Ge₂₈Se₂₂Te₅₀ glass
functional: ML-r2SCAN+rVV10
remark: a learned potential made the glass
Young's modulus E: 18.9 GPa